Machine-learning estimates for real and hypothetical materials (not first-principles results)

Formula & Symmetry & Case & Functional & Remark & Result \\
\hline
RbAg$_{2}$F$_{7}$ & #15 & - & ML-r2SCAN shifted to the HSE06 gap & - & ideal solar cell efficiency for a 0.5 μm thick absorber with direct absorption only 4 % \\
Y2Ir3 & Cmce & - & ML-r2SCAN & - & v$_{F}$,rms 3.1 ×10⁵ m/s \\
Ba$_{2}$PtGe$_{2}$ & #72 & - & ML-r2SCAN & - & imaginary part of the interband dielectric function at 0.5 eV 26 \\
Ca$_{3}$PdMg$_{2}$Sr$_{3}$ & #189 & - & ML-r2SCAN & - & predicted energy gap including spin-orbit interaction 0.0 eV \\
AcPaC2 & R-3m & - & ML-r2SCAN & - & volume per atom 19 A^3/atom \\
Hf$_{3}$GeBi$_{2}$As$_{4}$O$_{21}$ & #8 & - & ML-HSE06 & - & reflectance R (hν < E$_{g}$) 0.10 \\
Zn$_{2}$PtO$_{4}$ & #12 & - & ML-r2SCAN+U & - & formation energy E$_{f}$ calculated with spin–orbit coupling (SOC) -1.2 eV atom⁻¹ \\
Sr$_{8}$La$_{3}$Ga$_{9}$ & #63 & - & ML-r2SCAN & - & reflectivity at 550 nm 55 % \\
MnNi$_{5}$Al & #123 & - & ML-r2SCAN & - & E$_{coh}$ (SOC) 4.5 eV atom⁻¹ \\
CdHg$_{7}$W$_{4}$Se$_{16}$ & #148 & - & ML-r2SCAN shifted to the HSE06 gap & - & predicted absorption onset relative to the band gap 0.20 eV \\
Li$_{2}$NiGeO$_{4}$ & #4 & - & ML-r2SCAN & - & highest Γ-point LO phonon wavenumber 810 cm-1 \\
PtAl$_{3}$ & #69 & - & ML-r2SCAN & - & volume per atom 16 A^3/atom \\
Na$_{3}$FeN$_{2}$ & #72 & temp. 300 K & ML-r2SCAN & - & frequency at 50% cumulative lattice thermal conductivity 88 cm-1 \\
C$_{4}$H$_{8}$ClNO$_{2}$Mo & #14 & - & ML-r2SCAN+rVV10 shifted to the HSE06 gap & - & Abbe number V$_{d}$ 21 \\
Y$_{2}$ZrSe$_{5}$ & #62 & - & ML-r2SCAN shifted to the HSE06 gap & - & long-wavelength index of refraction 3.0 \\
RbNaRuCl$_{6}$ & #149 & - & ML-r2SCAN+rVV10 & - & predicted energy gap including spin-orbit interaction 0.4 eV \\
La$_{3}$Rh$_{16}$Au$_{9}$ & #164 & - & ML-r2SCAN & - & σ$_{abs}$/V for a small spherical nanoparticle in water at λ = 400–700 nm 15 μm²/μm³ \\
C8H6ClF3N2O4 & P-1 & - & ML-r2SCAN+SOC & - & linear spin-splitting coefficient for holes 0.000 eV Å \\
Co (0001) coating on Hf-ended HfB$_{2}$ (0001) & - & - & ML-r2SCAN+rVV10 & this method failed a lab check & θ$_{c}$ 17 ° \\
TaPdAl$_{2}$ & #123 & - & ML-r2SCAN & - & hyperbolic bandwidth 0.00 eV \\
Ta2Pd3Se8 & Pbam & F on Se's site & ML-HSE06 & further charges may be stable & transition level ε(+/0) measured down from the CBM 0.4 eV \\
Tc$_{3}$Ge & #194 & - & ML-PBEsol & - & Young's modulus E 233 GPa \\
Al$_{12}$In$_{2}$Sb$_{6}$Te$_{10}$Se & #44 & - & ML-r2SCAN+rVV10 & - & cohesive energy (E$_{coh}$) 3.5 eV atom⁻¹ \\
CaLa$_{2}$Cu$_{9}$ & #166 & - & ML-r2SCAN & - & Young's modulus E 65 GPa \\